NbO₄Br in C2/c; ML-r2SCAN+rVV10; mean lattice thermal conductivity with one isotope of each element at 300 K by the Boltzmann equation in r2SCAN: 4 W/(m K)
K₂Al₂Te₃S in C2; ML-r2SCAN; mean lattice thermal conductivity with one isotope of each element at 300 K by the Boltzmann equation in r2SCAN: 0.6 W/(m K)
Al₂SiO₅ in I4₁/amd; ML-r2SCAN; mean lattice thermal conductivity with one isotope of each element at 300 K by the Boltzmann equation in r2SCAN: 19 W/(m K)
V4ZnO9 in I213; ML-r2SCAN; mean lattice thermal conductivity with one isotope of each element at 300 K by the Boltzmann equation in r2SCAN: 3.0 W/(m K)
beryllium cadmium arsenide (BeCd₅As₄) in Ibca, temperature: 300; ML-r2SCAN+rVV10; mean lattice thermal conductivity with one isotope of each element at 300 K by the Boltzmann equation in r2SCAN: 0.7 W/(m K)
Ag11V6O26 in P-1, at 300 K; ML-r2SCAN+U; isotopically pure lattice thermal conductivity: 1.2 W/(m K)
Nd3AgSiS7 in P63, at 300 K; ML-r2SCAN+rVV10; isotopically pure lattice thermal conductivity: 2.5 W/(m K)
BiCd₂SbO₆ in R3, at T = 300 K; ML-r2SCAN; isotopically pure lattice thermal conductivity: 2.6 W/(m K)
neodymium oxide fluoride in Cmce; ML-r2SCAN; mean lattice thermal conductivity with one isotope of each element at 300 K by the Boltzmann equation in r2SCAN: 6 W/(m K)
Ba3Sr2CaS6 in C2/m, at 300 K; ML-r2SCAN; isotopically pure lattice thermal conductivity: 4 W/(m K)
SrLa₂Nb₂Si₂O₁₄ in P1; ML-r2SCAN; mean lattice thermal conductivity with one isotope of each element at 300 K by the Boltzmann equation in r2SCAN: 1.8 W/(m K)
magnesium barium tin nitride (Mg₄Ba₃Sn₂N₆) in C2/m, at T = 300 K; ML-r2SCAN; isotopically pure lattice thermal conductivity: 2.7 W/(m K)
Na₂HfTeO₆ in P2₁/c; ML-r2SCAN; mean lattice thermal conductivity with one isotope of each element at 300 K by the Boltzmann equation in r2SCAN: 6 W/(m K)
RaGeAs₂ in P2₁/c; ML-r2SCAN+rVV10; mean lattice thermal conductivity with one isotope of each element at 300 K by the Boltzmann equation in r2SCAN: 1.1 W/(m K)
Rb₂Nd₂(SeO₃)(TeO₃)Cl₄ in P2₁/m, temperature: 300; ML-r2SCAN; mean lattice thermal conductivity with one isotope of each element at 300 K by the Boltzmann equation in r2SCAN: 0.6 W/(m K)
K₃Pr₂GdMn₃Te₉ in P2₁; ML-r2SCAN+rVV10; mean lattice thermal conductivity with one isotope of each element at 300 K by the Boltzmann equation in r2SCAN: 0.6 W/(m K)
Ge₅TeS₉ in P-4; ML-r2SCAN+rVV10; mean lattice thermal conductivity with one isotope of each element at 300 K by the Boltzmann equation in r2SCAN: 2.3 W/(m K)
Y2Te3 in Fddd, at 300 K; ML-r2SCAN+rVV10; isotopically pure lattice thermal conductivity: 2.9 W/(m K)
NH₄GaSiO₄ in Pna2₁, at T = 300 K; ML-r2SCAN; isotopically pure lattice thermal conductivity: 2.8 W/(m K)
lithium silver indium telluride (LiAgIn₂Te₄) in P222₁; ML-r2SCAN+rVV10; mean lattice thermal conductivity with one isotope of each element at 300 K by the Boltzmann equation in r2SCAN: 1.9 W/(m K)
barium strontium vanadium oxide (BaSrV₂O₇) in Pnma, at T = 300 K; ML-r2SCAN; isotopically pure lattice thermal conductivity: 1.0 W/(m K)
glaserite-type rubidium lutetium double phosphate, at T = 300 K; ML-r2SCAN; isotopically pure lattice thermal conductivity: 1.2 W/(m K)
manganese silicon telluride in P-31c, temperature: 300; ML-r2SCAN; mean lattice thermal conductivity with one isotope of each element at 300 K by the Boltzmann equation in r2SCAN: 1.1 W/(m K)
zinc aluminum telluride (Zn₂Al₂Te₅) in Cmc2₁, at T = 300 K; ML-r2SCAN+rVV10; isotopically pure lattice thermal conductivity: 5 W/(m K)
BOCl in P4/nmm, at 300 K; ML-r2SCAN; isotopically pure lattice thermal conductivity: 8 W/(m K)
RbMoO₂(AsO₄) in Fddd, at T = 300 K; ML-r2SCAN; isotopically pure lattice thermal conductivity: 1.2 W/(m K)
sodium trifluorocuprate in I4/mcm, at T = 300 K; ML-r2SCAN; isotopically pure lattice thermal conductivity: 2.1 W/(m K)
cesium neodymium zinc telluride (CsNdZnTe₃) in Cmcm, at T = 300 K; ML-r2SCAN; isotopically pure lattice thermal conductivity: 0.8 W/(m K)
CsDyBi2S5 in Pnma, temperature: 300; ML-r2SCAN+rVV10; mean lattice thermal conductivity with one isotope of each element at 300 K by the Boltzmann equation in r2SCAN: 1.1 W/(m K)
Na₆Zn₃Ge₃Ir₂S₉ in R-3, at T = 300 K; ML-r2SCAN; isotopically pure lattice thermal conductivity: 1.2 W/(m K)
Ra₆InCr(BO₃)₆ in R-3, at T = 300 K; ML-r2SCAN+U; isotopically pure lattice thermal conductivity: 2.1 W/(m K)
Li₂In₂TeS₃ in C2; ML-r2SCAN+rVV10; mean lattice thermal conductivity with one isotope of each element at 300 K by the Boltzmann equation in r2SCAN: 5 W/(m K)